In place of calculations or measurements, all entries below give a machine-learned model's estimate of what the named method would yield. Some random noise has been added.

Property: defect binding energy (pair and separate parts all uncharged, positive means bound); system: O at a site normally held by Ge and Al substituting for Ge in adjacent positions in the Ge (Fd-3m) lattice; surrogate HSE06 value: about 1.54 eV.
For a system consisting of a cluster of two Sn and one B substituted next to a vacancy in Ge (Fd-3m) (remark: all defects neutral), the surrogate HSE06 cumulative binding energy is 1.4 eV.
Method: surrogate HSE06; property: stepwise interstitial binding energy; structure: Ge (Fd-3m) containing one Li atom in an interstitial position attached to the vacancy-dopant cluster AsV (remark: all defects neutral); value: 1.9 eV.
Question: For the 1NN complex of H at an interstitial site with the Cd_Ge substitutional defect in Ge, what is the pair binding energy (neutral charge states, negative if unbound) in surrogate HSE06? Answer: 1.7 eV.
